Compound	Space group	Method	Shear modulus [GPa]
Fe2P3	P63/mmc	ML-DFT (r2SCAN)	128